Rough figures, taken from calculations and perturbed at random.

What does approximate r2SCAN give for the lowest energy found relative to the nearest pair (charge 0, 3.57 Å apart) of F on O's site next to Sc on Hf's site in monoclinic HfO2 (P21/c)? 0.26 eV.
Approximate r2SCAN | the Nb_Zr–N_O complex in baddeleyite (ZrO2) | lowest energy found relative to the nearest pair (charge 0, 4.4 Å apart) | about 0.51 eV
Checked the approximate r2SCAN lowest energy found relative to the nearest pair (charge +2, 4.95 Å apart) for Al on Zn's site next to F on O's site in InGaZnO4 (P2/m, an ordered alloy) and got about -0.22 eV.
Next is the Va_Al–Mg_Al complex in rhombohedral perovskite LaAlO3, where approximate r2SCAN puts the lowest energy found relative to the nearest pair (charge -4, 5.36 Å apart) at about -0.4 eV.
With the approximate r2SCAN functional, the lowest energy found relative to the nearest pair (charge -2, 3.88 Å apart) for the N_O–La_Zr complex in monoclinic ZrO2 works out to about -0.25 eV.
Entry for the Zr_Hf–F_O complex in monoclinic HfO2: approximate r2SCAN lowest energy found relative to the nearest pair (charge +1, 4.87 Å apart) = 0.19 eV.
Evaluating the lowest energy found relative to the nearest pair (charge +2, 4.5 Å apart) for the Si_Ga–Ge_Ga complex in wurtzite GaN with approximate r2SCAN gives about -0.29 eV.
For a system consisting of the Va_O–F_O complex in rutile SnO2 (P42/mnm), the approximate r2SCAN lowest energy found relative to the nearest pair (charge +3, 4.12 Å apart) is about 0.5 eV.
Approximate r2SCAN | the F_O–Ca_Hf complex in monoclinic HfO2 (P21/c) | lowest energy found relative to the nearest pair (charge -1, 3.57 Å apart) | about 0.59 eV
The approximate r2SCAN prediction for the lowest energy found relative to the nearest pair (charge 0, 4.77 Å apart) of the N_S–Cl_S complex in 2H-MoS2 is about 0.5 eV.
If approximate r2SCAN is used for the Va_O–Zr_In complex in bixbyite In2O3, the resulting lowest energy found relative to the nearest pair (charge +3, 4.3 Å apart) is about -0.77 eV.
Approximate r2SCAN predicts the lowest energy found relative to the nearest pair (charge 0, 3.53 Å apart) for the F_O–Ca_Ga complex in monoclinic Ga2O3 to be about 0.33 eV.
When the Ti_In–Si_In complex in cubic In2O3 is treated with approximate r2SCAN, the lowest energy found relative to the nearest pair (charge +2, 5.08 Å apart) is about 0.7 eV.
When C on O's site next to Ga on Hf's site in HfZrO4 (Pc, an ordered alloy) is treated with approximate r2SCAN, the lowest energy found relative to the nearest pair (charge -3, 4.2 Å apart) is about 0.43 eV.
This section concerns the F_O–Al_Ge complex in alpha-quartz GeO2, whose lowest energy found relative to the nearest pair (charge 0, 4.08 Å apart) in approximate r2SCAN is 0.83 eV.
We report the approximate r2SCAN lowest energy found relative to the nearest pair (charge -2, 2.52 Å apart) for the Al_C–Al_C complex in cubic diamond (C) as about -3.2 eV.
For reference, the approximate r2SCAN lowest energy found relative to the nearest pair (charge 0, 5.91 Å apart) for C on P's site next to Se on P's site in zinc-blende InP (F-43m) is about -0.09 eV.
